| formula | space group | case | functional | remark | result |
|---|---|---|---|---|---|
| Ni3SrO4 | Ama2, #40 | - | ML-PBEsol+U | - | clamped-ion dielectric permittivity ε(∞) 6.9 |
| Zr4C2BiSb (10-10) surface | P-6m2, #187 | - | ML-r2SCAN meta-GGA | - | E_surf 1.3 J m-2 |
| BiSrO2Br | Cmcm, #63 | - | ML-r2SCAN meta-GGA | - | effective hole mass 2.6 mₑ |
| Zn2MnTe2F2 | P-4m2 | - | ML-r²SCAN+rVV10 | - | average electron effective mass 0.4 mₑ |
| Si-Y-O-N glass (cation ratio Si:Y = 80:20, N/(N+O) = 0.19) | - | - | an ML model of a learned potential | - | mass density 3.0 g/cc |
| ZnI2 | P1 | Te on I's site | an ML model of the study of a defect (r²SCAN+rVV10, against HSE06's band edges, with one trapped carrier's self-interaction removed) | further charges may be stable | defect formation enthalpy at mid-gap E_F under the growth conditions most favourable to the defect 0.5 eV |
| Nb3AlGa2O12 | I-4m2 | - | ML-r2SCAN meta-GGA | - | bulk modulus B_0 225 GPa |
| TaB(010) on Si(111) | - | - | ML-r²SCAN+rVV10 | this method failed a lab check | work of interfacial separation 4.3 J m-2 |
| Cu2HgFeO3S | Cm | (221) surface | ML-r²SCAN+rVV10 | - | E_surf 0.7 J m-2 |
| In0.75Al0.25As0.4375P0.5625/ZnxMg1−xSe (x = 0.4375) heterojunction, pseudomorphic on InP(110) | - | - | ML-HSE06 + spin-orbit coupling | this method failed a lab check | barrier height for electrons going from In0.75Al0.25As0.4375P0.5625 to Zn0.4375Mg0.5625Se 0.3 eV |
| monolayer MoSSe (S side down) on an In(001) electrode | - | - | ML-r²SCAN+rVV10 | - | unrelaxed W_sep 0.5 J m-2 |
| GaAl3P4 | P-43m | - | ML-r²SCAN+rVV10 | - | isotropic average of the lattice thermal conductivity tensor at room temperature without isotopic disorder (phonon Boltzmann equation, r2SCAN meta-GGA) 52 W m-1 K-1 |